All results below come from a machine-learned surrogate that estimates what the named method would give; none is a calculation or measurement. Some random noise has been added.

For a vacancy on the Mo sublattice next to a C-on-Mo substitution in 2H-moly disulfide (P6_3/mmc), the binding energy of the complex (energy released on pairing) for neutral defects expected from ML-predicted DFT-HSE06 is 1.6 eV.
At the ML-predicted DFT-r2SCAN level, the dopant segregation energy for VIr3 on SiGe(110) with an interstitial Zr atom at the interface (remark: an idealized interface) is -2.35 eV.
If ML-predicted DFT-HSE06 is used for the vacancy-centred BGa2V cluster in diamond cubic elemental silicon (remark: all defects neutral), the resulting overall binding energy is 3.4 eV.
In the ML-predicted DFT-r2SCAN description of the interface between W(110) and orthorhombic perovskite-structured LaScO3(100) containing Cl at 0.92 monolayer coverage (remark: not checked against measurements), the relaxed separation work is 0.61 J/m^2.
In ML-predicted DFT-HSE06, the binding energy (cost of moving the two defects far apart, all species neutral) associated with the nearest-neighbour configuration of In on the W sublattice and the V_S defect in single-layer WS2 is 2.1 eV.
For a system consisting of the Cd(0001)-on-HfO2(110) (polar orthorhombic hafnia type) interface carrying F at a dose of 1.0e15 cm^-2 (remark: not checked against measurements), the ML-predicted DFT-r2SCAN relaxed film-substrate work of separation is 1.71 J/m^2.
The ML-predicted DFT-r2SCAN data give the relaxed interfacial work of separation for Ni(001) deposited over a sheet density of 5.7e14 F atoms per cm² on HfO2(001) (baddeleyite type) (remark: not checked against measurements) as about 1.4 J/m^2.
